Formula, Symmetry, System, Method, Remark, Result
amorphous Si51Fe49 oxynitride with 21% N, -, -, ML-r2SCAN+rVV10, a learned potential made the glass, density 3.57 g/cm³
monolayer BiOCl on Ni(100), -, -, ML-r2SCAN+rVV10 with HSE06 band edges, this method failed a lab check, n-type Schottky barrier -0.33 eV
MnAl31Bi16P16, C2, -, ML-r2SCAN+rVV10, -, bulk modulus K 64 GPa
amorphous Ge0.16As0.22Se0.62, -, -, ML-r2SCAN+D3, a learned potential made the glass, formation energy per atom -0.09 eV atom⁻¹
MgZn5O6, P31m, -, ML-PBEsol+U, -, ε∞ 4.29
Rh2Re6Ga, C2/m, -, ML-r²SCAN, -, bulk modulus K 321 GPa
LaSc0.25In0.75O3–Sr0.5Pb0.5SnO3 heterointerface grown on SrHf0.75Sn0.25O3(001), -, -, an ML model of a dielectric-dependent hybrid+SOC, this method failed a lab check, CBO (Sr0.5Pb0.5SnO3 relative to LaSc0.25In0.75O3) -2.00 eV
Hg2Cu2HfSe5, C2/m, -, ML-HSE, -, predicted band-gap energy 0.74 eV
Sr4AlNbO8, P21/c, Mn dopant on a Nb site (Mn_Nb), ML-HSE, further charges may be stable, (0/1+) defect level above the top of the valence band 0.27 eV
film of Pnma SrRuO3(010) on Cmcm MgTi2O5(001), -, -, ML-r2SCAN+rVV10, this method failed a lab check, work of separation per unit area 2.00 J/m^2
La2ScAl3O9, Pbam, (221) slab, ML-r²SCAN, -, ionization energy 6.25 eV
RbCaP3O9, P-6c2, "Rb migration by the vacancy mechanism, charge: 1, path: the easiest", ML-r2SCAN on a learned potential's paths, -, migration barrier Em 0.96 eV
Al, I4/mmm, single silicon impurity atom, ML-r²SCAN, -, impurity solution energy relative to its pure element 0.66 eV
CoFeGe2, P21/m, -, ML-r²SCAN, -, ρ(300 K) 43.3 μΩ·cm
HfSnSe3, R3m, (0001) slab, ML-r2SCAN+rVV10, -, surface formation energy 0.15 J/m^2
Na5CaTaP4, Cc, "P–Ca antisite pair, charge: 0", ML-r²SCAN, -, total energy change on exchanging the positions of two nearby atoms 3.63 eV